Approximate values from a learned model for materials that may not exist (not calculations)

ML-r2SCAN+rVV10 gives Ge3Sc (space group P6_3/m) a predicted bandgap energy of 0.00 eV.
ML-r2SCAN with HSE06 band edges predicts that a Ta monovacancy (V_Ta) in beta-BiTaO4 (in the growth that favours it most) (remark: further charges may be stable) has a formation energy (EF = Eg/2) of 2.46 eV.
ML-r2SCAN+rVV10 predicts that orthorhombic YSi(111) deposited on rock-salt MgO(100), fit 2 (remark: this method failed a lab check) has a work of separation W_sep of 0.65 J m-2.
ML-r2SCAN+rVV10 with HSE06 band edges gives cubic SiC2N4(100) grown on orthorhombic OsP2(001) a VBM of SiC2N4 relative to OsP2 of -1.64 eV.
ML-r2SCAN gives Gd2Ge2Se7 (space group Fd-3m) a bulk modulus K of 67 GPa.
ML-r2SCAN predicts that Ba6Ag2AuO (space group P21/c) has a predicted bandgap energy of 0.00 eV.
ML-r2SCAN gives HfAlSi(010) (space group P-1) an E_surf of 1.51 J m-2.
ML-r2SCAN+rVV10 with HSE06 band edges predicts that P-site Mo (Mo_P) in CaP2S6 (space group C2/c) (remark: further charges may be stable) has a (+/0) charge transition level above the VBM of 1.25 eV.